Estimated by a model fitted to DFT

Calculations on the Sc_W substitutional defect adjacent to the S monovacancy in 2H-WS2 with ML-predicted HSE06 (remark: shallow levels aren't counted) yield a transition level for -1/-2 relative to the VBM of 0.59 eV.
With ML-predicted HSE06, we obtain for the Sb_In-V_In complex in bixbyite In2O3 (space group Ia-3) (remark: shallow levels aren't counted) an energy of the +2/-1 transition above the valence band top of 1.51 eV.
Calculations on a phosphorus substitutional on silicon neighboring interstitial vanadium in β-silicon nitride with ML-estimated HSE (remark: shallow levels aren't counted) yield a (+/0) thermodynamic transition level above the valence band edge of 2.71 eV.
Calculations on substitutional Al on the Hf sublattice next to Zn on the Si site in hafnon (HfSiO4) with estimated HSE06 (remark: shallow levels aren't counted) yield a transition level above valence band (0/-1) of 1 eV.
Calculations on a nearest-neighbor pair of a Ni atom at an interstitial site and Hf at a Zr site in monoclinic ZrO2 with estimated HSE06 (remark: shallow levels aren't counted) yield a +1/0 charge-state transition energy above the VBM of 3.19 eV.
With ML-estimated HSE06, we obtain for interstitial Fe beside substitutional W on the Hf sublattice in HfO2 (space group Pca21) (remark: shallow levels aren't counted) an energy of the +3/+2 transition above the valence band top of 2.68 eV.
Calculations on an extra Li atom between lattice sites with C substituting for Ga as its nearest neighbour in wurtzite GaN with ML-estimated HSE06 (remark: shallow levels aren't counted) yield a transition level above valence band (+1/0) of 2.9 eV.
Calculations on one In atom in place of a host Mo atom as a nearest neighbour of a single Mo vacancy in 2H-MoS2 with ML-estimated HSE06 (remark: shallow levels aren't counted) yield a transition level above valence band (-2/-3) of 0.89 eV.
With ML-HSE06, we obtain for Mg on Ge's site next to Nb on Ge's site in rutile GeO2 (remark: shallow levels aren't counted) a transition level for 0/-1 relative to the VBM of 0.8 eV.
Calculations on substitutional Zr on the Be site in the first coordination shell of a single Se atom replacing O in wurtzite BeO with ML-HSE06 (remark: shallow levels aren't counted) yield an energy of the 0/-2 transition above the valence band top of 8.49 eV.
Calculations on substitutional F on the Se site as a nearest neighbour of O at a site normally held by Se in bulk 2H-WSe2 with estimated HSE06 (remark: shallow levels aren't counted) yield a +1/0 ionization level above the VBM of 0.82 eV.
Calculations on a nearest-neighbor pair of interstitial Na and C at a Ga site in zinc-blende GaSb (space group F-43m) with ML-estimated HSE06 (remark: shallow levels aren't counted) yield a +2/0 thermodynamic level (from VBM) of 0.27 eV.
Calculations on Br in place of one N atom paired with Ta in place of one Al atom in wurtzite AlN (space group P63mc) with surrogate HSE06 (remark: shallow levels aren't counted) yield a transition level above valence band (+4/+3) of 2.69 eV.
Calculations on Ga on Hf's site next to In on Zr's site in Hf0.5Zr0.5O2 in hafnia's polar orthorhombic form, with Hf and Zr in alternate (001) planes with ML-predicted HSE06 (remark: shallow levels aren't counted) yield a 0/-2 thermodynamic level (from VBM) of 1.17 eV.
With estimated HSE06, we obtain for an aluminum atom occupying an indium site paired with beryllium replacing a zinc atom in InGaZnO4 (space group P2/m) (an ordered alloy) (remark: shallow levels aren't counted) a transition level for +1/0 relative to the VBM of 0.39 eV.
With ML-HSE06, we obtain for an extra, interstitial H atom beside substitutional I on the O sublattice in alpha-Al2O3 (space group R-3c) (remark: shallow levels aren't counted) a transition level above valence band (+4/+3) of 0.11 eV.
With ML-estimated HSE06, we obtain for In on Y's site next to N on O's site in bixbyite Y2O3 (remark: shallow levels aren't counted) a thermodynamic +3/+2 level above the valence band of 1.43 eV.
With ML-predicted HSE06, we obtain for Re on Sc's site next to Zr on Sc's site in cubic Sc2O3 (space group Ia-3) (remark: shallow levels aren't counted) a ε(+4/+3) referenced to the valence band edge of 1.14 eV.
Calculations on N on Si's site next to interstitial H in 3C-SiC with estimated HSE06 (remark: shallow levels aren't counted) yield a E(+1/0) − E_VBM of 1.16 eV.
Calculations on the first-neighbour pair formed by Te at a site normally held by O and one Ni atom in an interstitial position in orthorhombic Si2N2O with estimated HSE06 (remark: shallow levels aren't counted) yield a thermodynamic +2/+1 level above the valence band of 0.59 eV.
Calculations on the Mn-on-Sr substitution paired with substitutional Ag on the Ti site at nearest-neighbour distance in tetragonal SrTiO3 (space group I4/mcm) with surrogate HSE06 (remark: shallow levels aren't counted) yield a E(-1/-2) − E_VBM of 1.38 eV.
With ML-predicted HSE06, we obtain for a nearest-neighbor pair of Sn at a La site and Cu at a La site in hexagonal La2O3 (remark: shallow levels aren't counted) a thermodynamic charge transition level (-3/-5) from the valence band of 5.05 eV.
Calculations on the Sb-on-Ga substitution with Hf substituting for Ga as its nearest neighbour in zinc-blende GaAs with surrogate HSE06 (remark: shallow levels aren't counted) yield a ε(+2/+1) − E_V of 1.19 eV.
With ML-HSE06, we obtain for a complex of F at a site normally held by Si and Ag occupying one Si site at nearest-neighbour separation in diamond cubic Si (space group Fd-3m) (remark: shallow levels aren't counted) a (+1/0) level measured from the valence band maximum of 0.69 eV.